ML-r²SCAN predicts that CaHg2CdF8 in I-4m2 has an estimated energy band gap of 2.65 eV.

ML-r2SCAN+rVV10 predicts that Tl4MnNb2Te8 in P21 has an estimated energy band gap of 0.12 eV.

ML-r²SCAN gives Sr2Pd6ZnB in R-3m an estimated energy band gap of 0.00 eV.

ML-r2SCAN+rVV10 predicts that As3PH4C6 in C2/m has an estimated energy band gap of 2.11 eV.

ML-r2SCAN+rVV10 predicts that NpP2Te6 in P42/m has an estimated energy band gap of 0.43 eV.

ML-r2SCAN+rVV10 gives C6H6ClN5 in P21 an estimated energy band gap of 3.10 eV.

ML-r2SCAN+U predicts that La4Fe3Ni2O14 in P-3m1 has an estimated energy band gap of 0.00 eV.

ML-r²SCAN predicts that Mn4Ir3Pd in P1 has an estimated energy band gap of 0.00 eV.

ML-r²SCAN gives TaZnCuSn in F-43m an estimated energy band gap of 0.00 eV.

ML-r²SCAN gives Pd2MgIn in P4/mmm an estimated energy band gap of 0.00 eV.

ML-r²SCAN gives CdRuO3 in P-1 an estimated energy band gap of 0.33 eV.

ML-PBEsol predicts that Tb2GeSi in Amm2 (remark: 4f levels left out) has an estimated energy band gap of 0.00 eV.

ML-r²SCAN gives ZrBi2H in R3m an estimated energy band gap of 0.00 eV.

ML-r2SCAN+rVV10 gives K2Sc2PaSe6 in C2/m an estimated energy band gap of 0.53 eV.

ML-r2SCAN+rVV10 gives RbTl3Sn in Cmcm an estimated energy band gap of 0.00 eV.

ML-r2SCAN+rVV10 gives C5H5Cs in Pnma an estimated energy band gap of 4.23 eV.